# Machine-learning estimates (not first-principles results)

S on P's site in AgP15 (space group P-1) (in the growth that favours it most) was studied in ML-r2SCAN+rVV10 with HSE06 band edges (remark: further charges may be stable), where its defect formation energy E^f for a mid-gap Fermi level equals 0.68 eV. orthorhombic CaLa2Al2SiO9 (space group No. 62) was studied in ML-r2SCAN+rVV10, where its shear modulus G equals 114 GPa.